Machine-learning estimates, not calculations

cubic boron nitride, In–S defect pair (InB–SN) by ML-estimated HSE06 → pairing energy (energy cost of separating the pair) for neutral pair from neutral constituents -0.39 eV
β-silicon nitride, Ag–Sc defect pair (AgSi–ScSi) by ML-HSE06 (remark: shallow levels aren't counted) → trap level E_t − E_v (4-/3-) 3.65 eV
titanium dioxide (space group P4₂/mnm, no. 136), Mn–vacancy pair moving on the Ti sublattice, rutile, q = -1 by ML-r²SCAN → migration barrier 2.06 eV
monoclinic zirconium dioxide, Si–Cu defect pair (Si_Zr–Cuᵢ) by ML-HSE06 → pairing energy (energy cost of separating the pair) for Si_Zr[+] + Cuᵢ[2+] -> (Si_Zr-Cuᵢ)[3+] 0.85 eV
gallium nitride, Be–Fe defect pair (Beᵢ–Feᵢ) by ML-HSE06 → pairing energy (energy cost of separating the pair) for Beᵢ[2+] + Feᵢ[2+] -> (Beᵢ-Feᵢ)[4+] -1.36 eV
InGaZnO4 (space group P2/m), Al on Zn's site next to Re on Zn's site, an ordered alloy by surrogate HSE06 → pairing energy (energy cost of separating the pair) for Al_Zn[+] + Re_Zn[2+] -> (Al_Zn-Re_Zn)[3+] -0.6 eV
aluminum nitride, pair made of Ag on the Al site and vanadium in an interstitial position by ML-predicted HSE06 (remark: shallow levels aren't counted) → trap depth E_c − E_t (+/2+) 4.44 eV
baddeleyite-type hafnia, Fe–H defect pair (Fe_Hf–Hᵢ) by ML-predicted HSE06 → pairing energy (energy cost of separating the pair) for E_F = E_v + E_g/2 0.56 eV
θ-Al2O3 (space group C2/m), Sc on Al's site next to a vacancy of Al by surrogate HSE06 (remark: shallow levels aren't counted) → trap level E_t − E_v (3-/2-) 2.35 eV
boron arsenide (space group F-43m, no. 216), diffusion of interstitial Zr, zinc-blende, q = 0 by surrogate HSE06 → migration barrier 2.62 eV
germanium, diffusion of interstitial O, q = -2 by ML-estimated HSE06 → migration barrier 1.25 eV
silicon, Pd–Se defect pair (PdSi–SeSi) by estimated HSE06 → pairing energy (energy cost of separating the pair) for n-type limit, E_F = E_c 1.24 eV